According to ML-DFT-r2SCAN, triclinic TaO2F (tantalum dioxide fluoride) (space group P-1, no. 2) has a predicted band gap of 3.49 eV.
According to ML-DFT-r2SCAN, monoclinic TiPaSc3C4 (space group C2/m, no. 12) has a predicted band gap of 0.00 eV.
According to ML-DFT-r2SCAN, monoclinic RuY4Sb (space group C2/c, no. 15) has a predicted band gap of 0.00 eV.
At the ML-DFT-r2SCAN level, hexagonal WSn2Cu2Ti2Tm2 (space group P6_3/mmc, no. 194) (remark: 4f levels left out) shows a predicted band gap of 0.00 eV.
At the ML-r²SCAN+U level, tetragonal Mn2VGeMoO8 (space group I4_1/amd, no. 141) shows a predicted band gap of 1.48 eV.
According to ML-DFT-r2SCAN, trigonal Sc3NdC2O2 (space group P3m1, no. 156) (remark: 4f levels left out) has a predicted band gap of 0.09 eV.
At the ML-DFT-r2SCAN level, Sc3InN4 (space group R-3m) shows a predicted band gap of 1.29 eV.
At the ML-DFT-r2SCAN level, orthorhombic BeSiSb2 (space group Pmma, no. 51) shows a predicted band gap of 0.00 eV.
According to ML-DFT-r2SCAN, rhombohedral EuSrO2 (space group R3c, no. 161) has a predicted band gap of 0.00 eV.
According to ML-DFT-r2SCAN, rhombohedral BaZr4As6O24 (space group R-3, no. 148) has a predicted band gap of 5.22 eV.
According to ML-DFT-r2SCAN, monoclinic ZrLi2GeS4 (space group P2/m, no. 10) has a predicted band gap of 0.25 eV.
According to ML-DFT-r2SCAN, hexagonal PdSn2Zr6 (space group P-62m, no. 189) has a predicted band gap of 0.00 eV.
According to ML-r²SCAN+rVV10, orthorhombic CdCaBaP2 (space group Cmc2_1, no. 36) has a predicted band gap of 1.11 eV.
At the ML-DFT-r2SCAN level, LaCo2In3 (space group Amm2) shows a predicted band gap of 0.00 eV.
According to ML-DFT-r2SCAN, orthorhombic ScSr2TlO5 (space group Ima2, no. 46) has a predicted band gap of 1.48 eV.
At the ML-DFT-r2SCAN level, Cs3NaPbO4 (space group P21/c) shows a predicted band gap of 2.42 eV.
At the ML-DFT-r2SCAN level, tetragonal Al4Ti3Sc (space group P4/mmm, no. 123) shows a predicted band gap of 0.00 eV.
According to ML-DFT-r2SCAN, Hf5In3 (space group P4/mmm) has a predicted band gap of 0.00 eV.
According to ML-r²SCAN+U, Mn7Pt2I14 (space group P-3) has a predicted band gap of 1.10 eV.
At the ML-r²SCANh level, RbUO2(AsO4) (space group C2/c) shows a predicted band gap of 3.74 eV.
At the ML-r²SCAN+rVV10 level, MgSiS3 (space group P21/c) shows a predicted band gap of 3.36 eV.
At the ML-DFT-r2SCAN level, rhombohedral Y2La (space group R-3c, no. 167) shows a predicted band gap of 0.00 eV.
At the ML-DFT-r2SCAN level, tetragonal Ga4TaZr3La10 (space group P-4m2, no. 115) shows a predicted band gap of 0.00 eV.
According to ML-DFT-r2SCAN, monoclinic Ru4W4Th3 (space group C2/m, no. 12) has a predicted band gap of 0.00 eV.